Formula & Functional & Remark & ΔE$_v$ (film relative to the substrate) [eV] \\
\hline
Dy$_2$O$_2$Te(103) covered by InN(11-20) & ML-r2SCAN+rVV10 with HSE06 band edges & 4f levels left out & -0.9 \\